A fitted model's guesses for known or invented materials (not calculations)

## GaN(0001) with a Nb$_3$Pb overlayer
ML-r²SCAN with HSE06 band edges results
remark: this method failed a lab check
Schottky barrier Φ$_n$: 0.66 eV

## Pd(001) on GeO2(0001) (quartz structure)
ML-r²SCAN+rVV10 results
remark: this method failed a lab check
W$_{sep}$: 0.52 J m-2

## film of Nb$_2$O$_5$(100) (C2/c) on BeSe(110) (F$\bar{4}$3m)
ML-r²SCAN+rVV10 with HSE06 band edges results
VBM of Nb$_2$O$_5$ relative to BeSe: -3.09 eV

## NaCrClO$_6$ (space group P$\bar{3}$1c, #163), (10$\bar{1}$2) face
ML-r²SCAN results
ionization potential (IP): 6.84 eV

## VTc2Si (space group Fm-3m), Tc and Si on each other's sites, charge: 0
ML-r²SCAN results
antisite pair formation energy (nearby sites): 1.85 eV

## KDyCdTe3 (space group Cmcm), (110) surface
ML-r²SCAN results
E$_{surf}$: 0.32 J m-2

## V7Pt (space group I4/mmm)
ML-r²SCAN results
predicted band-gap energy: 0.00 eV

## Ti$_2$Se$_5$ (space group P2$_1$/m, #11)
ML-r²SCAN results
bulk modulus: 29.0 GPa

## GaN(10$\bar{1}$0) with a HfSi overlayer
ML-r²SCAN with HSE06 band edges results
remark: this method failed a lab check
Schottky barrier Φ$_n$: 0.70 eV

## YGe$_3$(010) (Cmcm)/YTe(111) (Fm$\bar{3}$m) stack
ML-r²SCAN+rVV10 results
remark: this method failed a lab check
W$_{sep}$: 2.72 J m-2

## CsTi$_5$Te$_8$ (space group Im$\bar{3}$m, #229)
ML-HSE results
predicted band-gap energy: 0.06 eV

## AlN(000$\bar{1}$) with a Eu overlayer
ML-r²SCAN with HSE06 band edges results
remark: this method failed a lab check
Schottky barrier Φ$_n$: 2.74 eV

## a-Sb-Ge-As-Te-Se (28 at.% Ge, 19 at.% As, 12 at.% Te and 9 at.% Se, balance Sb)
ML-HSE results
remark: a learned potential made the glass
predicted electronic band gap ignoring tail states: 1.31 eV

## interface of CaSn$_x$Ti$_{1-x}$O$_3$ (x = 0.25) with LaGaO$_3$ grown on SrTiO$_3$(001)
an ML model of a dielectric-dependent hybrid+SOC results
remark: this method failed a lab check
VBM of CaSn$_{0.25}$Ti$_{0.75}$O$_3$ relative to LaGaO$_3$: -0.08 eV

## LaFe$_3$HS$_4$ (space group P$\bar{4}$3m, #215), lanthanum-on-hydrogen antisite (LaH)
ML-HSE results
remark: further charges may be stable
acceptor ionization energy (0/-): 1.75 eV

## CaNi$_2$ (space group Fd$\bar{3}$m, #227), (1 1 1) face
ML-r²SCAN+rVV10 results
E$_{surf}$: 1.33 J m-2

## a-Si$_{20.7}$Ta$_{11.6}$O$_{62.3}$N$_{5.4}$
an ML model of a learned potential results
mass density ρ$_m$: 4.03 g cm⁻³

## amorphous Mo60Fe18Ni22
ML-r²SCAN results
remark: a learned potential made the glass
material density: 9.56 g cm⁻³

## SnHgAg2Te4 (space group I-42m, No. 121)
ML-r²SCAN+rVV10 results
predicted band-gap energy: 0.00 eV

## Hf$_3$H$_2$S$_2$ (space group I4$_1$/acd, #142), interchange of one H atom and one Hf atom, charge: 0
ML-r²SCAN results
antisite pair formation energy (nearby sites): 4.00 eV

## largely disordered Sr$_3$Ir/a-ZrO$_2$ stack, with 4.5 O/nm² at the interface
ML-r²SCAN results
remark: a learned potential made the glass
unrelaxed work of separation: 3.24 J m-2

## In$_2$RuI$_8$ (space group C2/m, #12)
ML-r²SCAN+rVV10 results
effective hole mass: 5.1 m₀

## BeCdS2 (space group I-42d), temperature: 300
ML-r²SCAN+rVV10 results
average lattice thermal conductivity κ$_L$ at 300 K without isotope scattering (Boltzmann transport equation, r2SCAN): 9.8 W/(m·K)

## ZrVAt$_6$ (space group P$\bar{3}$1m, #162)
ML-r²SCAN+rVV10 results
CBM effective mass: 1.67 m₀